Approximate values: calculated results with some random noise added.

Method: approximate HSE06 + spin-orbit coupling; property: electron barrier from the first layer into the second; structure: the interface of In0.3125Ga0.6875As0.3125Sb0.6875 with InAs1−xSbx (x = 0.0625) on GaSb(001); value: -0.24 eV.
In this work, the electron barrier from the first layer into the second for the interface of InAs with AlSb on AlSb(001) at the approximate HSE06 + spin-orbit coupling level is about 1.4 eV.
Checked the approximate dielectric-dependent hybrid + spin-orbit coupling electron barrier from the first layer into the second for the interface of β-(AlxGa1−x)2O3 (x = 0.25) with β-Al1.25In0.5Ga0.25O3 on β-Al0.5Ga1.5O3(001) and got about -0.17 eV.
What does approximate dielectric-dependent hybrid + spin-orbit coupling give for the electron barrier from the first layer into the second of the interface of YScO3 with SrxPb1−xSnO3 (x = 0.5) on NdScO3(001) (remark: this method failed a lab check: barrier for electrons)? about -2.5 eV.
Estimated electron barrier from the first layer into the second for the interface of SrxCa1−xSnO3 (x = 0.5) with BaxPb1−xHfO3 (x = 0.5) on PrScO3(001) (remark: this method failed a lab check: barrier for electrons) (approximate dielectric-dependent hybrid + spin-orbit coupling): 0.62 eV.
Turning to the interface of In0.4375Al0.125Ga0.4375P with ZnxMg1−xSe (x = 0.625) on GaAs(110) (remark: this method failed a lab check: barrier for electrons), the approximate HSE06 + spin-orbit coupling electron barrier from the first layer into the second amounts to -0.2 eV.
Checked the approximate HSE06 + spin-orbit coupling electron barrier from the first layer into the second for ZnTe/MgS0.4375Te0.5625 on ZnTe(001) and got about 0.10 eV.
Our approximate HSE06 + spin-orbit coupling estimate of the electron barrier from the first layer into the second for the interface of Cd0.1875Mg0.8125S0.3125Te0.6875 with GaSb on GaSb(110) (remark: this method failed a lab check: barrier for electrons) is about -0.2 eV.
The approximate HSE06 + spin-orbit coupling functional places the electron barrier from the first layer into the second for AlAs0.3125Sb0.6875/In0.5625Ga0.4375As on InP(001) at -0.74 eV.
In approximate HSE06 + spin-orbit coupling, the electron barrier from the first layer into the second associated with the interface of InxGa1−xAs (x = 0.4375) with InxAl1−xAs (x = 0.625) on InP(001) is 0.35 eV.
Estimated electron barrier from the first layer into the second for the interface of Si0.4375Ge0.5Sn0.0625 with Si on Si0.75Ge0.25(001) (approximate HSE06 + spin-orbit coupling): about -0.07 eV.
Approximate HSE06 + spin-orbit coupling puts the electron barrier from the first layer into the second for the interface of AlxGa1−xAs (x = 0.4375) with GaAs1−xPx (x = 0.375) on GaAs(110) at about -0.22 eV.
